Estimates for ideal, clean interfaces

With ML-estimated r2SCAN+rVV10, we obtain for an orthorhombic BaPd(111)/cubic HfN(100) stack a work of separation per unit area of 1.3 J/m^2. With ML-estimated r2SCAN+rVV10, we obtain for P63/mmc Ta4AlC3(0001) on P21/c Pd7Se2(001) a work of separation per unit area of 4.1 J/m^2. Calculations on Pnma PdGe(111) on I4/mmm NbPd3(101) with ML-estimated r2SCAN+rVV10 yield a work of separation per unit area of 3.6 J/m^2. Calculations on a trigonal Te(10-10)/hexagonal InN(10-10) stack with ML-estimated r2SCAN+rVV10 yield a work of separation per unit area of 1 J/m^2.